# Output of a DFT surrogate for real and hypothetical materials (not calculations)

We ran ML-r2SCAN+rVV10 on amorphous Al48Y31Sc13Ti8 oxide (remark: a learned potential made the glass) and found that its modulus of elasticity is 127 GPa.

We ran ML-r2SCAN+rVV10 on melt-quenched amorphous 80ZrO2–20SiO2 (mol%) (remark: a learned potential made the glass) and found that its modulus of elasticity is 123 GPa.

We ran ML-r2SCAN+rVV10 on melt-quenched amorphous Sb36Ge3Te49S12 (remark: a learned potential made the glass) and found that its modulus of elasticity is 20.4 GPa.

We ran ML-r2SCAN+rVV10 on amorphous Al45W9H29Si17 at 1.845 g/cm³ (remark: a learned potential made the glass) and found that its modulus of elasticity is 78 GPa.